Estimated by a model fitted to DFT

rhombohedral LiPb(10-11)/tetragonal BaMoO4(001) interface; estimated r2SCAN+rVV10 (remark: this method failed a lab check: work of separation); interface separation energy 0.78 J m-2